Estimated by a model fitted to DFT

A carbon–gallium defect pair (C_{Ga}–Ga_{i}) in gallium nitride was studied in ML-estimated HSE06, where its E_bind for Fermi energy at mid-gap (positive if bound) equals 2.47 eV. Within estimated HSE06, a tungsten–sulfur defect pair (W_{Mo}–S_{i}) in 2H-molybdenum disulfide (P63/mmc) is found to have an E_bind for W_{Mo}× + S_{i}• → (W_{Mo}-S_{i})• (positive if bound) of 0.2 eV. An yttrium–lithium defect pair (Y_{Ga}–Li_{i}) in gallium arsenide was studied in ML-predicted HSE06, where its E_bind for Y_{Ga}× + Li_{i}• → (Y_{Ga}-Li_{i})• (positive if bound) equals 0.1 eV. As on Si's site next to Cl on Si's site in 3C-SiC (F-43m) was studied in estimated HSE06, where its E_bind for neutral pair from neutral constituents (positive if bound) equals 0.8 eV. Within ML-predicted HSE06, a strontium–fluorine defect pair (Sr_{Y}–F_{i}) in cubic yttrium oxide is found to have an E_bind for Fermi energy at mid-gap (positive if bound) of 0 eV. Within ML-estimated HSE06, a strontium–vacancy defect pair (Sr_{Ga}–V_{O}) in IGZO (P2/m) (modeled as an ordered alloy) is found to have an E_bind for Sr_{Ga}′ + V_{O}•• → (Sr_{Ga}-V_{O})• (positive if bound) of 1.36 eV. Within ML-estimated HSE06, a niobium–tungsten defect pair (Nb_{W}–W_{Se}) in 2H-tungsten diselenide is found to have an E_bind for neutral pair from neutral constituents (positive if bound) of 0.15 eV. Within ML-predicted HSE06, a fluorine–iodine defect pair (F_{Te}–I_{Te}) in cadmium telluride is found to have an E_bind for F_{Te}• + I_{Te}• → (F_{Te}-I_{Te})•• (positive if bound) of -0.02 eV. Within ML-HSE06, a gallium–indium defect pair (Ga_{Zn}–In_{Zn}) in zinc selenide is found to have an E_bind for neutral pair from neutral constituents (positive if bound) of 0.46 eV. Within ML-HSE06, a magnesium–tin defect pair (Mg_{Si}–Sn_{Si}) in beta-silicon nitride is found to have an E_bind for Mg_{Si}′ + Sn_{Si}× → (Mg_{Si}-Sn_{Si})′ (positive if bound) of 0.04 eV. Within surrogate HSE06, an aluminum–fluorine defect pair (Al_{La}–F_{i}) in hexagonal lanthanum oxide is found to have an E_bind for Al_{La}× + F_{i}′ → (Al_{La}-F_{i})′ (positive if bound) of 0.34 eV. A chlorine–vacancy defect pair (Cl_{O}–V_{N}) in sinoite (disilicon dinitride oxide) was studied in ML-estimated HSE06, where its E_bind for Cl_{O}• + V_{N}× → (Cl_{O}-V_{N})• (positive if bound) equals 0.59 eV. A cobalt–fluorine defect pair (Co_{i}–F_{i}) in m-zirconia was studied in estimated HSE06, where its E_bind for Co_{i}′ + F_{i}′ → (Co_{i}-F_{i})′′ (positive if bound) equals 0.21 eV. Within ML-predicted HSE06, Nb on Ga's site next to Si on Ga's site in β-Ga2O3 (C2/m) is found to have an E_bind for neutral pair from neutral constituents (positive if bound) of 0.01 eV. A germanium–potassium defect pair (Ge_{Sn}–K_{Sn}) in alpha-tin monoxide (P4/nmm) was studied in surrogate HSE06, where its E_bind for Ge_{Sn}× + K_{Sn}′ → (Ge_{Sn}-K_{Sn})′ (positive if bound) equals 0.15 eV. A niobium–phosphorus defect pair (Nb_{Al}–P_{N}) in aluminum nitride was studied in ML-HSE06, where its E_bind for neutral pair from neutral constituents (positive if bound) equals 0.59 eV.